Properties predicted by machine learning for known or invented materials.

Q: What does ML-DD-RSH-CAM give for Ga incorporated on the Y sublattice in monoclinic Ba2O5Y2 (C2/m) (remark: further charges may be stable)?
A: The (0/1+) defect level above the top of the valence band is 1.6 eV.